Machine-learned estimates follow: all values approximate what the named method would give, and none is a calculation or measurement. Some random noise has been added.

Question: For the In(101)-on-B-ended aluminium diboride-type VB2(0001) interface carrying P at a dose of 5.8e14 cm^-2 (remark: not checked against measurements), what is the relaxed work of separation (impurity left on the energetically preferred surface) in ML-r2SCAN? Answer: 0.98 J/m².
In the case of an interface holding N at a dose of 6.5e14 cm^-2 between CuAu(101) and MoO2(-101) (tugarinovite structure) (remark: not checked against measurements), the relaxed separation work from ML-r2SCAN is about 0.4 J/m2.
For Re-ended rhenium diboride-type ReB2(0001) coated with Sb(0001), with B impurities at 6.0e14 cm⁻² at the boundary (remark: this method has passed no lab check, and failed one on pairs that react), we find the ML-r2SCAN+rVV10 relaxed separation energy per unit area to be 1.4 J/m2.
Q: What is the ML-r2SCAN relaxed adhesion energy (work per area to split the interface, minimized over which surface keeps the impurity) for the Ir(111)-on-ZrO2(101) (tetragonal zirconia structure) interface carrying O at 6.6 atoms per nm² (remark: not checked against measurements)? A: 0.6 J/m².
The short answer is that the ML-r2SCAN+rVV10 work of separation after relaxation for the CuAu(101)/molybdenum disilicide-type WSi2(101) junction incorporating S at 0.81 monolayer coverage (remark: this method has passed no lab check, and failed one on pairs that react) is 0.97 J/m².
Question: For the Fe(110)/PtCoO2(11-20) (delafossite structure) stack with S impurities at 9.5e14 cm⁻² between the layers (remark: this method has passed no lab check, and failed one on pairs that react), what is the relaxed work of separation (cost per unit area of detaching the film, with the impurity on the more favourable face) in ML-r2SCAN+rVV10? Answer: 1.2 J/m2.
This section concerns Mo(110) on pseudobrookite-type Ta3N5(110) with 0.31 ML of H trapped beneath the film (remark: this method failed its lab check), whose relaxed separation energy per unit area in ML-r2SCAN+rVV10 is about 2.0 J/m2.
What does ML-r2SCAN give for the work of separation (relaxed separated slabs minus the joined interface, per unit area, with the impurity on its preferred side) of Mo(110)/Mo2N(001) (anti-anatase structure) with 5.5e14 atoms/cm² of P between film and substrate (remark: not checked against measurements)? about 2.6 J/m².
ML-r2SCAN | Al3Sc(111) on rutile-type MgF2(110) with S at 9.3 atoms per nm² trapped beneath the film (remark: not checked against measurements) | work of separation (relaxed, with the impurity staying on whichever surface gives the lower energy) | about 0.43 J/m2
Based on ML-r2SCAN+rVV10, the work of separation for Au(111)/NbC(110) (rock salt structure) with an amount of H equivalent to 0.85 ML between film and substrate (remark: this method has passed no lab check, and failed one on pairs that react) is estimated at 1.26 J/m2.
The short answer is that the ML-r2SCAN+rVV10 film-substrate work of separation (including relaxation, with the impurity remaining on the surface where it is more stable) for the interface between Sn(100) and Li2O(111) (antifluorite structure) containing 6.8e14 atoms/cm² of O (remark: this method failed a lab check: a work of adhesion's change between two substrates) is about 0.8 J/m2.
ML-r2SCAN | CuZn(110) on MoB2(01-12) (rhombohedral MoB2 structure) with Mn at a coverage of 3/4 ML trapped beneath the film (remark: not checked against measurements) | work of separation (relaxed separated slabs minus the joined interface, per unit area, with the impurity on its preferred side) | 3.30 J/m2
With ML-r2SCAN, the impurity-modified work of separation for Ga2O3(100) (β-gallia structure) coated with Os(0001), with F at a dose of 8.5e14 cm^-2 at the boundary (remark: not checked against measurements) is 0.43 J/m2.
We consider the CuPd(110)-on-anti-anatase-type Mo2N(001) interface carrying C impurities at 8.3e14 cm⁻² (remark: not checked against measurements), for which the ML-r2SCAN relaxed interfacial work of separation is 0.9 J/m².
Method: ML-r2SCAN; property: relaxed interfacial work of separation; structure: the Ta(110)-on-Al-ended 211 MAX-type Ti2AlN(0001) interface carrying 5.2 Si atoms per square nanometre (remark: not checked against measurements); value: 2.2 J/m².
